Surrogate-model predictions

crystal  theory  work of separation [J/m²]
InGaP₂(100) [zincblende (110)] grown on AlInP₂(112) [zincblende (110)]  ML-predicted r²SCAN+rVV10  1.95